A fitted model's guesses for possibly hypothetical materials

[ML-r2SCAN] LaGeO3Cl in C2/m: estimated band-gap energy = 4.8 eV
[ML-HSE06] SrDyCu2P4Os4 in P-31m (remark: 4f levels left out): estimated band-gap energy = 0.0 eV
[ML-r²SCAN+rVV10] a-GaTeSe (atomic ratio Ga:Te:Se = 19:48:33) (remark: a learned potential made the glass): Young's modulus = 22 GPa
[ML-PBEsol] rhombohedral Tl6UO6 in R-3: shear modulus μ = 12 GPa
[ML-r²SCAN with HSE06's shift] a-Si25.5Zr6.6Al4.4O48.9N14.6 (remark: a learned potential made the glass; this method failed a lab check): estimated band gap energy by the Tauc method = 4.3 eV
[ML-r²SCAN+rVV10] film of Pb (001) on ilmenite-structured ZnTiO3 (0001) (remark: this method failed a lab check): interfacial work of separation = 0.6 J/m^2
[ML-r2SCAN] rhombohedral MgNiGe2O6 in R3: ε_inf = 3.9
[an ML model of a learned potential] amorphous As33Ge9Se42Te16: density = 4.5 g/cm³
[ML-HSE06] orthorhombic GeSeS3(010) slab in Pna21, from the bulk band edges: ionization potential = 6.4 eV
[ML-HSE06] a-SiAsTeSe (atomic ratio Si:As:Te:Se = 25:22:22:31) (remark: a learned potential made the glass): estimated band gap (tail states excluded) = 2.1 eV
[ML-r²SCAN+rVV10 with HSE06 band edges] P63/mmc Ti3Al(10-10) on P63/mmc WSe2(0001) (remark: this method failed a lab check): n-type SBH = 0.6 eV
[ML-HSE06] tetragonal Li3Mn4O3F10(001) slab in P-42m, from the bulk band edges: ionization potential = 7.8 eV
[ML-r²SCAN+rVV10] rhombohedral C21H21ClO3Sn in R3: estimated band-gap energy = 3.7 eV
[ML-r2SCAN] La3RuN5 in I4/mcm, (001) surface: specific surface energy = 1.1 J/m^2
[an ML model of a dielectric-dependent hybrid + SOC] β-AlGaO3/β-Al0.5In0.25Ga1.25O3 interface, coherently strained to (010)-oriented β-Ga2O3 (remark: this method failed a lab check): barrier height for electrons going from β-AlGaO3 to β-Al0.5In0.25Ga1.25O3 = -0.9 eV
[ML-r²SCAN+rVV10] NaBr (110) (Fm-3m) on ZrW2 (100) (Fd-3m) (remark: this method failed a lab check): interfacial work of separation = 1.1 J/m^2
[ML-r2SCAN] trigonal Ba6Ru3O14 in P3: estimated band-gap energy = 0.3 eV
[ML-r²SCAN+rVV10 with HSE06 band edges] BaMgF4 (010) (Cmc21)/Bi2Te2S (0001) (R-3m) heterojunction: barrier height for holes going from BaMgF4 to Bi2Te2S = -4.7 eV
[ML-r²SCAN+rVV10] orthorhombic Sr3YS4 in Cmmm: incompressibility = 64 GPa
[ML-r²SCAN+U] monoclinic SrZr(PO4)2 in C2/m (remark: without LO-TO splitting): maximum zone-center phonon frequency (no LO-TO splitting) = 1192 cm^-1
[ML-r²SCAN+rVV10 with HSE06 band edges] monolayer MoSSe (S side down) on Sn(100) (remark: this method failed a lab check): n-type SBH = 0.3 eV
[ML-r²SCAN+rVV10] monoclinic Sc3Te2S in C2/m: bare plasma frequency ω_pl = 2.3 eV
[ML-r²SCAN+rVV10] CaO (100) (Fm-3m) on Li (111) (Im-3m) (remark: this method failed a lab check): interfacial work of separation = 0.9 J/m^2
[ML-r2SCAN] triclinic C10H15CuN3O4 in P-1 (remark: without LO-TO splitting): maximum zone-center phonon frequency (no LO-TO splitting) = 3351 cm^-1